crystal & functional & remark & ΔEv (first layer relative to the second layer) [eV] \\
\hline
GaAs0.5Sb0.5/In0.875Al0.0625Ga0.0625As on InP(110) & ML-HSE06+SOC & this method failed a lab check & 0.3 \\
AlAs0.125Sb0.875/In0.25Al0.75As0.25Sb0.75 heterojunction, (110) orientation, at the in-plane lattice constant of GaSb & ML-HSE06+SOC & this method failed a lab check & -0.1 \\